Estimates, from a fitted model

# ML-estimated room-temperature thermal conductivity [W/(cm K)]; ML-estimated bulk modulus K [GPa]; ML-estimated Debye temperature [kelvins]; ML-estimated shear modulus μ [GPa]
Tl<sub>2.94</sub>Ca<sub>0.06</sub>AsTe<sub>3</sub>: 0.0035 18.0 99.5 5.8
KLuZnS<sub>3</sub>: 0.019 36.4 243 22.1
VNiSb (space group F-43m): 0.054 121 315 52
GeZr<sub>0.97</sub>Ti<sub>0.03</sub>O<sub>3</sub>: 0.032 73 399 42.9
Cu<sub>4</sub>GeP<sub>10</sub>: 0.049 84 444 52
Na<sub>2</sub>CaTi<sub>4</sub>Zn<sub>2</sub>N<sub>8</sub>: 0.039 126 532 72
Al<sub>0.2</sub>In<sub>0.8</sub>As: 0.068 62 261 30.9
YFeSb (space group F-43m): 0.045 80 282 42.2